Surrogate-model predictions for real and hypothetical materials (not simulated directly):

According to ML-r2SCAN+rVV10, Ti6Ge5(110) deposited on Si3Ge(112) [diamond structure (110)] (remark: this method failed a lab check) has a work of separation of 2.66 J m-2. At the ML-r2SCAN+rVV10 level, RbAu(110) deposited on SrZn2As2(10-11) (remark: this method failed a lab check) shows a work of separation of 0.60 J m-2. At the ML-r2SCAN+rVV10 level, NaCl(100) deposited on IrS3(001) [P21/m] (remark: this method failed a lab check) shows a work of separation of 0.26 J m-2. At the ML-r2SCAN+rVV10 level, TiPtGe(110) deposited on PtCoO2(01-12) (remark: this method failed a lab check) shows a work of separation of 2.84 J m-2. According to ML-r2SCAN+rVV10, C2/c Cu6Sn5(001) on P21/c La2Si2O7(001) (remark: this method failed a lab check) has a work of separation of 0.78 J m-2. According to ML-r2SCAN+rVV10, CoB(210) deposited on CdGeAs2(100) (remark: this method failed a lab check) has a work of separation of 1.79 J m-2. According to ML-r2SCAN+rVV10, I41/a SrZnF4(101) on P63/mmc MoTe2(0001) (remark: this method failed a lab check) has a work of separation of 0.37 J m-2. At the ML-r2SCAN+rVV10 level, P63/mmc Cd(0001) on P63/mmc Lu(0001) (remark: this method failed a lab check) shows a work of separation of 2.24 J m-2. At the ML-r2SCAN+rVV10 level, Cu6Sn5(001) deposited on Bi2Se3O10(100) (remark: this method failed a lab check) shows a work of separation of 0.63 J m-2. At the ML-r2SCAN+rVV10 level, Im-3m Li(110) on R-3m CdCN2(01-12), fit 2 (remark: this method failed a lab check) shows a work of separation of 1.37 J m-2. At the ML-r2SCAN+rVV10 level, TaC(100) deposited on Th(110) (remark: this method failed a lab check) shows a work of separation of 2.54 J m-2. According to ML-r2SCAN+rVV10, Pt2B(0001) deposited on CoAl(100) (remark: this method failed a lab check) has a work of separation of 4.84 J m-2. At the ML-r2SCAN+rVV10 level, Y2MoO6(010) deposited on GeAsSe(001) (remark: this method failed a lab check) shows a work of separation of 0.36 J m-2. According to ML-r2SCAN+rVV10, HoAs(100) deposited on TaC(100) (remark: this method failed a lab check) has a work of separation of 1.26 J m-2. According to ML-r2SCAN+rVV10, NaH(100) deposited on Sr3BiC(110) [Pm-3m], lattice match 2 (remark: this method failed a lab check) has a work of separation of 0.38 J m-2. According to ML-r2SCAN+rVV10, Ba3As14(011) deposited on PtSn2(111) (remark: this method failed a lab check) has a work of separation of 0.48 J m-2.